{"formula": "Sc0.75Ti0.25 amorphous alloy", "xc": "ML-r2SCAN", "remark": "a learned potential made the glass; the modulus is about 15% above a fully relaxed glass's", "Young's modulus [GPa]": 53}
{"formula": "amorphous SiO2–HfO2 dielectric stack incorporating a layer of Ba–Yb–O with cation fractions of 75% Ba and 25% Yb", "xc": "ML-r2SCAN", "remark": "a learned potential made the glass; this method failed a lab check; the HfO2 is largely crystalline", "Vth change [V]": -1.164}
{"formula": "ML PtS2 in contact with NiAl(110)", "xc": "ML-r2SCAN+rVV10", "ideal work of separation (unrelaxed) [J m-2]": 1.35}
{"formula": "Sr4HfSn3Si12S36", "sg": "#149", "xc": "ML-r2SCAN", "Tr(κL)/3 of the isotopically pure material at 300 K (BTE, r2SCAN functional) [W/m·K]": 0.88}
{"formula": "MgNb4Ni3PtRh (10-11) surface", "sg": "#148", "xc": "ML-RPBE", "adsorption energy of CO calculated with the RPBE functional [eV]": -2.03}
{"formula": "HgNi8Co3(VO4)8", "sg": "#1", "xc": "ML-r2SCAN+U", "G-modulus [GPa]": 52}
{"formula": "Hg0.375Zn0.625S0.25Te0.75/MgS heterostructure, (001) orientation, at the in-plane lattice constant of GaAs0.5P0.5", "xc": "ML-HSE06 with spin–orbit coupling", "remark": "this method failed a lab check", "conduction band offset (MgS relative to Hg0.375Zn0.625S0.25Te0.75) [eV]": 0.91}
{"formula": "β-(Al0.625Ga0.375)2O3/β-Al1.25In0.25Ga0.5O3 heterostructure, (−201) orientation, at the in-plane lattice constant of β-Al0.75Ga1.25O3", "xc": "an ML model of a dielectric-dependent hybrid with spin–orbit coupling", "remark": "this method failed a lab check", "conduction band offset (β-Al1.25In0.25Ga0.5O3 relative to β-Al1.25Ga0.75O3) [eV]": -0.31}
{"formula": "Li6Mn2ON2S", "sg": "#160", "case": "vacant Li site", "xc": "ML-HSE06", "remark": "further charges may be stable", "charge-state transition level (0/-) referenced to the VBM [eV]": 0.35}
{"formula": "InGaAs (In fraction 0.625)/In0.75Al0.25As0.75Sb0.25 heterostructure, (001) orientation, at the in-plane lattice constant of GaSb", "xc": "ML-HSE06 with spin–orbit coupling", "remark": "this method failed a lab check", "valence band offset (In0.625Ga0.375As relative to In0.75Al0.25As0.75Sb0.25) [eV]": 0.02}
{"formula": "β-Al0.5Ga1.5O3/β-Al0.75In0.25GaO3 on β-AlIn0.25Ga0.75O3(001)", "xc": "an ML model of a dielectric-dependent hybrid with spin–orbit coupling", "remark": "this method failed a lab check", "valence band offset (β-Al0.5Ga1.5O3 relative to β-Al0.75In0.25GaO3) [eV]": 0.05}
{"formula": "bcc calcium metal", "case": "dilute Pt dopant", "xc": "ML-r2SCAN", "E_sol relative to the pure solute element [eV]": -1.45}